Estimated by a model fitted to DFT

[surrogate hybrid DFT (HSE06)] wurtzite BeO (P63mc), Sc on Be's site next to interstitial Cr: association energy (positive if bound) for EF = Ev + Eg/2 = -0.14 eV
[ML-hybrid DFT (HSE06)] 2H-aluminium nitride, C replacing Al next to La replacing Al: association energy (positive if bound) for C_{Al}′′′ + La_{Al}^{×} + e⁻ ⇌ (C_{Al}-La_{Al})′′′′ = 1.3 eV
[surrogate hybrid DFT (HSE06)] c-boron nitride, P replacing B next to a Li interstitial: association energy (positive if bound) for P_{B}^{×} + Li_{i}′ ⇌ (P_{B}-Li_{i})′ = 3.01 eV
[ML-estimated hybrid DFT (HSE06)] beta-gallium sesquioxide (C2/m), C replacing O next to a C interstitial: association energy (positive if bound) for C_{O}^{×} + C_{i}^{••} ⇌ (C_{O}-C_{i})^{••} = 1.85 eV
[ML-hybrid DFT (HSE06)] HfZrO4 (hafnium zirconate) (Pc), missing O atom next to a K interstitial, alloy in an ordered configuration (remark: shallow levels aren't counted): (-/2-) defect level above the top of the valence band = 5.48 eV
[estimated hybrid DFT (HSE06)] monoclinic hafnium(IV) oxide, C replacing Hf next to a Li interstitial (remark: shallow levels aren't counted): (-/3-) defect level below the bottom of the conduction band = 1.1 eV
[ML-estimated hybrid DFT (HSE06)] α-aluminum(III) oxide (R-3c), P replacing O next to Ta replacing Al: association energy (positive if bound) for p-type limit, EF = Ev = -2.75 eV
[estimated hybrid DFT (HSE06)] 4H-SiC (P63mc), Bi on Si's site next to interstitial C: association energy (positive if bound) for Bi_{Si}′ + C_{i}′ ⇌ (Bi_{Si}-C_{i})′′ = 0.7 eV
[estimated hybrid DFT (HSE06)] cubic diamond (carbon), substitutional Pd next to substitutional Ti: association energy (positive if bound) for neutral defects = 1.93 eV
[estimated hybrid DFT (HSE06)] zincblende SiGe, Al replacing Ge next to Sb replacing Si, alloy in an ordered configuration: association energy (positive if bound) for neutral defects = 1.67 eV
[surrogate hybrid DFT (HSE06)] wurtzite gallium mononitride, Cd replacing Ga next to Ta replacing Ga (remark: shallow levels aren't counted): (+/0) defect level above the top of the valence band = 2.94 eV
[ML-hybrid DFT (HSE06)] zincite (zinc monoxide), C interstitial next to a Fe interstitial: association energy (positive if bound) for n-type limit, EF = Ec = 0.74 eV
[estimated hybrid DFT (HSE06)] diamond cubic Si (Fd-3m), Mg on Si's site next to interstitial Fe: association energy (positive if bound) for Mg_{Si}′′ + Fe_{i}^{•} ⇌ (Mg_{Si}-Fe_{i})′ = 1.33 eV
[ML-predicted hybrid DFT (HSE06)] molybdenite (moly disulfide) (P63/mmc), Cl replacing S next to La replacing Mo (remark: shallow levels aren't counted): (0/-) defect level above the top of the valence band = 1.37 eV
[ML-predicted hybrid DFT (HSE06)] cubic scandium sesquioxide (Ia-3), Ca replacing Sc next to N replacing O: association energy (positive if bound) for Ca_{Sc}′ + N_{O}′ ⇌ (Ca_{Sc}-N_{O})′′ = -0.47 eV
[estimated hybrid DFT (HSE06)] bixbyite diindium trioxide, Na replacing In next to Sn replacing In: association energy (positive if bound) for EF = Ev + Eg/2 = 0.89 eV
[surrogate hybrid DFT (HSE06)] CaF2 (calcium difluoride) (Fm-3m), Mn replacing Ca next to a missing Ca atom: association energy (positive if bound) for Mn_{Ca}^{•} + v_{Ca}′′ ⇌ (Mn_{Ca}-v_{Ca})′ = 1.11 eV
[surrogate hybrid DFT (HSE06)] α-quartz SiO2 (P3221), Ga on Si's site next to interstitial H (remark: shallow levels aren't counted): (+/0) defect level above the top of the valence band = 0.23 eV
[ML-estimated DFT (r2SCAN)] zincblende zinc telluride, diffusion of the C_{Zn}-v_{Zn} complex, q = 0: migration barrier = 2.12 eV
[estimated hybrid DFT (HSE06)] Si2N2O (disilicon dinitride oxide) (Cmc21), Cd replacing Si next to Re replacing Si (remark: shallow levels aren't counted): (0/-) defect level below the bottom of the conduction band = 4.32 eV
[estimated DFT (r2SCAN)] Si3N4 (P63/m), Fe migration by the interstitial mechanism, β-phase, charge +2: migration barrier = 0.34 eV
[ML-predicted DFT (r2SCAN)] zincblende zinc monosulfide, Ga diffusing interstitially, q = -1: migration barrier = 0.95 eV
[estimated hybrid DFT (HSE06)] zincblende gallium monophosphide, diffusion of the Ba_{Ga}-v_{Ga} complex, q = -4: migration barrier = 2.49 eV
[estimated hybrid DFT (HSE06)] rutile titanium(IV) oxide, Si replacing Ti next to a H interstitial: association energy (positive if bound) for Fermi level at the host's own trapped hole's level = 0.04 eV
[ML-predicted hybrid DFT (HSE06)] zincblende indium monophosphide (F-43m), Ta replacing In next to a H interstitial: association energy (positive if bound) for EF = Ev + Eg/2 = 0 eV
[estimated hybrid DFT (HSE06)] rutile GeO2 (P42/mnm), Al on Ge's site next to interstitial Co (remark: shallow levels aren't counted): (2+/+) defect level below the bottom of the conduction band = 2.76 eV
[ML-predicted hybrid DFT (HSE06)] m-zirconium(IV) oxide, Sc replacing Zr next to a vanadium interstitial (remark: shallow levels aren't counted): (3+/2+) defect level above the top of the valence band = 0.06 eV